- (010) Sc₆GeTe₅ surface [C2/m, No. 12]: an ML model of the study of adsorption in HSE06 (starting from r2SCAN's structures) adsorption energy E_ads of OH calculated with the HSE06 hybrid functional -1.8 eV
- (001) OsAlAs surface [P2₁2₁2₁, No. 19]: ML-RPBE DFT-RPBE CO adsorption energy -1.8 eV
- CaCu3Li2 [Cmmm], (010) surface: an ML model of the study of adsorption in HSE06+D4 (starting from r2SCAN's structures) hydrogen adsorption energy E_ads at the HSE06-D4 level -0.7 eV
- Fe3S4 [R-3], (01-12) surface: an ML model of the study of adsorption in HSE06+D4 (starting from r2SCAN's structures) sulfur adsorption energy E_ads at the HSE06-D4 level 0.1 eV
- (001) CrNi₆Bi surface [P4/mmm, No. 123]: ML-DFT-r2SCAN r²SCAN ΔE_ads(H) -0.6 eV
- (312̄) NaMg₂GaS₄ surface [Cm, No. 8]: an ML model of the study of adsorption in HSE06 (starting from r2SCAN's structures) adsorption energy E_ads of CO calculated with the HSE06 hybrid functional -0.4 eV
- (110) Zn₃PdSb₈ surface [P2/m, No. 10]: ML-RPBE ΔE_H (RPBE) 0.3 eV
- (132) Ti₃NiPt₂ surface [Cmmm, No. 65]: ML-DFT-r2SCAN r²SCAN ΔE_ads(O) -2.8 eV
- Zr3PdIn4 [P4/mmm], (001) surface: ML-DFT-r2SCAN r²SCAN ΔE_ads(S) -2.4 eV
- V2O [Pbcn], (110) surface: an ML model of the study of adsorption in HSE06+D4 (starting from r2SCAN's structures) energy of adsorption of CO from the D4-corrected HSE06 hybrid functional -2.8 eV
- (101̄1) UZr surface [P6̄m2, No. 187]: ML-RPBE ΔE_H (RPBE) -0.7 eV
- (0001) InSnS₃ surface [P3̄1m, No. 162]: ML-DFT-r2SCAN r²SCAN ΔE_ads(H) 1.0 eV
- (121) BaGa₂Pd₂ surface [P2₁/c, No. 14]: ML-RPBE ΔE_O (RPBE) -0.7 eV
- (114) Sc₆MoFe surface [I4/mmm, No. 139]: an ML model of the study of adsorption in HSE06 (starting from r2SCAN's structures) DFT-HSE06 adsorption energy of atomic hydrogen -1.2 eV
- (110) CuBPt₁₀W surface [Immm, No. 71]: an ML model of the study of adsorption in HSE06 (starting from r2SCAN's structures) DFT-HSE06 adsorption energy of atomic oxygen 0.5 eV
- YCu4Zr [F-43m], (111) surface: ML-DFT-r2SCAN r²SCAN ΔE_ads(O) -2.7 eV
- (100) δ-niobium(III) nitride surface: ML-RPBE ΔE_C (RPBE) 3.2 eV
- (100) AgPdO₃ surface [Pn3̄, No. 201]: ML-RPBE ΔE_C (RPBE) 2.8 eV
- (301) Ag₈In surface [I4/mmm, No. 139]: an ML model of the study of adsorption in HSE06 (starting from r2SCAN+rVV10's structures) adsorption energy E_ads of CO calculated with the HSE06 hybrid functional -0.2 eV
- (101) Mg₄NiAg₃ surface [P4/mmm, No. 123]: ML-RPBE ΔE_O (RPBE) -1.0 eV
- LiCaNi2As2 [P-3m1], (0001) surface: ML-RPBE ΔE_N (RPBE) 0.7 eV
- (0001) RuRh₂Zn₉ surface [P6₃/mmc, No. 194]: an ML model of the study of adsorption in HSE06 (starting from r2SCAN's structures) adsorption energy E_ads of CH₃ calculated with the HSE06 hybrid functional 0.9 eV
- (121) Ge₂Hg₂In surface [P4/m, No. 83]: ML-DFT-r2SCAN r²SCAN ΔE_ads(Cl) -0.9 eV
- (111) BaLa surface [Pm3̄m, No. 221]: ML-RPBE ΔE_O (RPBE) -2.8 eV